Estimated by a model fitted to DFT

hexagonal SiC in P63mc, No. 186, interstitial Ni diffusion, 4H, doubly positive
functional: ML-r²SCAN
migration barrier: 2.39 eV